Learned estimates of DFT results for known or invented materials (not calculations).

K2HoF5 (space group Pnma) by ML-r²SCAN -> mh* 18.5 mₑ
Mg2Ga3Bi3As2O16 (space group P-1) by ML-r²SCAN -> B0 119 GPa
SrSc5Te6 (space group C2/m) by ML-r2SCAN+rVV10 -> plasma energy ħω_p 3.39 eV
AgGaS2 (space group Pna21), F on S's site by ML-HSE (remark: further charges may be stable) -> (0/+) CTL above the VBM 2.01 eV
(001)-oriented NbSi2 surface (space group Cmcm, #63) by ML-r²SCAN -> work function 4.29 eV
(100)-oriented Mo4Ta3V surface (space group P4/mmm, #123) by ML-r²SCAN -> surface energy γ 3.14 J/m^2
In2AsP(110)–RuB2 interface by ML-r2SCAN with HSE06 band edges (remark: this method failed a lab check) -> Schottky barrier to the conduction band -0.21 eV
CNSZn (space group Pnnm, #58) by ML-r²SCAN -> electron effective mass 1.27 mₑ
GeS4Tl2U (space group P2/m, #10) by ML-r²SCAN (remark: without LO-TO splitting) -> highest Γ-point phonon frequency 282 cm-1
Pnma CaZrO3(001) on Fm-3m PbTe(110), fit 2 by ML-r2SCAN+rVV10 with HSE06 band edges -> barrier height for holes going from CaZrO3 to PbTe -2.96 eV
LaPd3GeB (space group Cmcm) by ML-r²SCAN -> E_f -0.65 eV/atom
Cd4H8OsRu (space group Cmcm, #63) by ML-GGA-PBEsol -> predicted bandgap 0.28 eV
Ba2NiTeO6 (space group P-1) by ML-HSE -> predicted bandgap 3.93 eV
β-Ga0.5Al1.5O3/β-Al1.25In0.5Ga0.25O3 heterostructure, pseudomorphic on β-Al0.75Ga1.25O3(−201) by an ML model of a dielectric-dependent hybrid + spin-orbit coupling (remark: this method failed a lab check) -> barrier height for holes going from β-Al1.5Ga0.5O3 to β-Al1.25In0.5Ga0.25O3 -0.57 eV
cubic MgAu(110)/cubic BaS(100) by ML-r2SCAN+rVV10 (remark: this method failed a lab check) -> ideal work of separation 0.69 J/m^2
Ca2ZnO2I2 (space group C2/m) by ML-HSEsol (remark: without LO-TO splitting) -> highest Γ-point phonon frequency 638 cm-1